Estimated by a model fitted to DFT

surrogate r2SCAN+rVV10 gives Ba3As14 (011) on BaZnO2 (10-10) a work of separation W_sep of 0.6 J/m^2.
surrogate r2SCAN+rVV10 gives Zn (0001) on MgF2 (100) (remark: this method failed a lab check: a work of adhesion's change between two substrates) a work of separation W_sep of 0.2 J/m^2.
surrogate r2SCAN+rVV10 gives ZrTe5 (010) on TiAl3 (101) a work of separation W_sep of 1.2 J/m^2.
surrogate r2SCAN+rVV10 gives TbHg (111) on ScSe (100) a work of separation W_sep of 1.3 J/m^2.
surrogate r2SCAN+rVV10 gives I4/mmm TiAl3(112) on R-3m SnSb2Te4(0001) (remark: this method failed a lab check: work of separation) a work of separation W_sep of 1 J/m^2.
surrogate r2SCAN+rVV10 gives Pb (001) on YPO4 (100) (remark: this method failed a lab check: a work of adhesion's change between two substrates) a work of separation W_sep of 0.4 J/m^2.
surrogate r2SCAN+rVV10 gives Pm-3m Sc3InN(100) on I-43d Cu15Si4(100) a work of separation W_sep of 2.8 J/m^2.
surrogate r2SCAN+rVV10 predicts that Pm-3m TbHg(110) on P63/mmc Os(10-10) has a work of separation W_sep of 3.7 J/m^2.
surrogate r2SCAN+rVV10 gives B13C2 (0001) on NbRh3 (110) a work of separation W_sep of 4.3 J/m^2.
surrogate r2SCAN+rVV10 gives LaTe (100) on MoN (10-10) a work of separation W_sep of 1.8 J/m^2.
surrogate r2SCAN+rVV10 predicts that Pnma IrGe(001) on P63/mmc Co(0001) has a work of separation W_sep of 3.3 J/m^2.
surrogate r2SCAN+rVV10 predicts that Ni3S2 (01-12) on TbAs (100) has a work of separation W_sep of 1.8 J/m^2.
surrogate r2SCAN+rVV10 predicts that Pnnm NiSb2(010) on Cmcm YGe(010) has a work of separation W_sep of 1.8 J/m^2.
surrogate r2SCAN+rVV10 gives HfC (100) on Ag2GeO3 (001) (remark: this method failed a lab check: work of separation) a work of separation W_sep of 2.1 J/m^2.
surrogate r2SCAN+rVV10 predicts that W2C (010) on InVO4 (010) (remark: this method failed a lab check: work of separation) has a work of separation W_sep of 2.6 J/m^2.
surrogate r2SCAN+rVV10 gives La (111) on Ta-terminated ε-TaN-type TaN (0001) (remark: this method has passed no lab check, and failed one on pairs that react) a work of separation W_sep of 3.5 J/m^2.
surrogate r2SCAN+rVV10 gives BaAg5 (0001) on YB6 (111) a work of separation W_sep of 1.6 J/m^2.
surrogate r2SCAN+rVV10 gives HoRh (111) on LiCoO2 (0001) (remark: this method failed a lab check: work of separation) a work of separation W_sep of 2.3 J/m^2.
surrogate r2SCAN+rVV10 predicts that CoGa (110) on LaBr3 (11-20) (remark: this method failed a lab check: work of separation) has a work of separation W_sep of 0.3 J/m^2.
surrogate r2SCAN+rVV10 gives InGaP2 (112) [zincblende (110)] on BaMgF4 (010) a work of separation W_sep of 0.7 J/m^2.
surrogate r2SCAN+rVV10 predicts that Nd2O2Se (0001) on LaNbO4 (110) has a work of separation W_sep of 1.1 J/m^2.
surrogate r2SCAN+rVV10 gives ScRh3 (100) on Bi2SiO5 (100) (remark: this method failed a lab check: work of separation) a work of separation W_sep of 3 J/m^2.
surrogate r2SCAN+rVV10 gives P42/mnm RuO2(110) on P-62m SrP(10-10) (remark: this method failed a lab check: work of separation) a work of separation W_sep of 2.5 J/m^2.
surrogate r2SCAN+rVV10 predicts that I4/mmm TaNi2(110) on Im-3m Li(110) has a work of separation W_sep of 2.1 J/m^2.